All values below are estimates from a machine-learned model of what the named method would give, not calculations or measurements. Some random noise has been added.

Evaluating the binding energy (positive if they attract) (between neutral defects) for a hydrogen atom occupying an oxygen lattice site complexed with a boron atom occupying an indium lattice site in bixbyite indium sesquioxide with surrogate HSE06 gives 0.80 eV.
Q: What is the surrogate r2SCAN interfacial work of separation (both surfaces relaxed, impurity retained by the one that binds it more strongly) for In(101) deposited over 6.0e14 atoms/cm² of nitrogen on CoSi₂(110) (remark: not checked against measurements)? A: 1.2 J/m^2.
Based on surrogate r2SCAN, the work of separation after relaxation for Nb(110) on HfSi₂(111) with 10.5 chromium atoms per square nanometre between them (remark: not checked against measurements) is estimated at about 3.9 J/m^2.
Turning to the TiN(001)/SrF₂(110) interface after the addition of 7.8 atoms of phosphorus per square nanometre (remark: not checked against measurements), the surrogate r2SCAN separation energy per unit area (after relaxation, impurity kept on the side that minimizes the energy) amounts to 0.19 J/m^2.
